ML-r²SCAN+rVV10 gives amorphous 32.5Al₂O₃-53ZrO₂-14.6HfO₂ (mol%) (remark: a learned potential made the glass) a mass density (ρ) of 5.1 g/cm³.
ML-r²SCAN+rVV10 gives amorphous La₀.₅₆Y₀.₃₃Sr₀.₁₁O₁.₀₅₁N₀.₂₆₃ (remark: a learned potential made the glass) a mass density (ρ) of 5.6 g/cm³.